ML estimates for real and hypothetical materials (not first-principles results).

We ran ML-HSE06 on CrGa2Bi2PS5 (space group P1) and found that its estimated bandgap is 1.16 eV.

When C15H14ClSrO (space group P-1) is calculated with ML-HSE06, the estimated bandgap is 3.37 eV.

When Cu1 Ge1 S4 Ti1 (space group Im-3) is calculated with ML-HSE06, the estimated bandgap is 0.00 eV.

When Cl2 I2 In2 Sn1 (space group C2/m) is calculated with ML-HSE06, the estimated bandgap is 1.97 eV.

We ran ML-HSE06 on Se4 Sn5 (space group P21/c) and found that its estimated bandgap is 0.00 eV.

When H26 Mg7 Sr6 (space group Immm) is calculated with ML-HSE06, the estimated bandgap is 3.83 eV.

When F1 O4 Sc1 V1 (space group C2/m) is calculated with ML-HSE06, the estimated bandgap is 3.04 eV.

When Y4ZnSe3 (space group Pm-3m) is calculated with ML-HSE06, the estimated bandgap is 0.00 eV.

We ran ML-HSE06 on LiYCd2Te4 (space group P-3m1) and found that its estimated bandgap is 1.85 eV.

We ran ML-HSE06 on Ca1 Cr1 O6 Sr2 (space group P21/c) and found that its estimated bandgap is 1.83 eV.

When H1 La2 N1 Po1 (space group I-4m2) is calculated with ML-HSE06, the estimated bandgap is 1.60 eV.

We ran ML-HSE06 on Ba2 Ga1 P4 Ta1 (space group I-4) and found that its estimated bandgap is 1.32 eV.

We ran ML-DD-r2SCANH with spin-orbit coupling on Ca3Zn9Ir4Se6S12 (space group P21) and found that its estimated bandgap is 1.94 eV.

When Ag2NiSiS4 (space group Pmn21) is calculated with ML-GW (G0W0@r2SCAN), the estimated bandgap is 1.32 eV.

We ran ML-HSE06 on Ca3ReH8 (space group I-42m) and found that its estimated bandgap is 1.58 eV.

When As3 K1 Si3 (space group Pmn21) is calculated with ML-HSE06, the estimated bandgap is 1.63 eV.

We ran ML-HSE06 on GeMn2O6 (space group Cc) and found that its estimated bandgap is 2.87 eV.

When Cl5 Cs2 I5 Sn4 (space group C2/m) is calculated with ML-HSE06, the estimated bandgap is 2.08 eV.

We ran ML-HSE06 on Ca2 In1 Mn1 Sb5 (space group Cm) and found that its estimated bandgap is 0.00 eV.

When Ag1 Ge1 P1 Se1 (space group Pca21) is calculated with ML-HSE06, the estimated bandgap is 1.33 eV.

When K2 O1 S2 Ti1 (space group P21/c) is calculated with ML-GW (G0W0@HSE06), the estimated bandgap is 4.74 eV.

When Bi2CaTe4 (space group I-43m) is calculated with ML-GW (G0W0@r2SCAN), the estimated bandgap is 1.35 eV.

When AlSiGeC2N (space group P63mc) is calculated with ML-evGW0, the estimated bandgap is 3.97 eV.

When KCdCl4 (space group P21/c) is calculated with ML-HSE06, the estimated bandgap is 2.27 eV.